Calculated results with some random noise added

{"formula": "GaSb", "case": "+1 state of H_i, zinc-blende", "xc": "approximate r2SCAN", "migration energy (in all three dimensions) [eV]": 0.32}